Estimates, from a fitted model

For each compound: ML-estimated band gap [eV]; ML-estimated compression modulus [GPa]
Li$_{2}$Ga$_{2}$GeO$_{6}$ = 5.2 89
Cs2Sn0.94Ti0.06GeBr6 (Pm-3m) = 1.8 18.1
Na2In2SnSe6 = 2.2 19.6
BaLiNdGeSe4 = 1.9 42.7
SrCa$_{2}$TeO$_{6}$ = 4.1 121
Be$_{0.97}$In$_{0.03}$S = 4.1 100
AgIn$_{3}$K$_{2}$O$_{6}$ = 2.8 101
MgGa$_{0.5}$Al$_{1.5}$Te$_{4}$ = 2.1 32.7
Ca$_{0.9}$Sr$_{0.1}$Te = 3.6 40.9
CuIn$_{5}$Se$_{6}$ = 1.0 39.8
Yb(BiS2)2 = 0.9 52
Gd$_{4}$Ti(SeS)$_{4}$ = 0.55 69
Na2Hf3S7 = 2.2 47.9
BaCu$_{2}$GeTe$_{4}$ = 0.9 36.0
Ag$_{2}$GeTe$_{1.8}$S$_{1.2}$ = 0.79 42.7
trigonal CaMg$_{0.1}$Zn$_{1.9}$N$_{2}$ (P-3m1, trigonal) = 2.0 126
Cu$_{0.31}$CdIn$_{2.69}$Se$_{4}$ = 1.3 42.1
Ag0.8Na0.2RhO2 = 1.5 143
BaSrCdSb2 = 0.77 34.9
BiSBr$_{0.89}$Cl$_{0.11}$ = 1.9 27.3
KLa$_{0.9}$TiLu$_{0.1}$O$_{4}$ = 4.0 103
YSe$_{1.56}$In$_{0.44}$ = 1.6 48.4
Sr$_{3}$Cr$_{2}$SO$_{9}$ = 2.6 112
Mg$_{0.7}$Cd$_{0.3}$Te = 2.7 39.1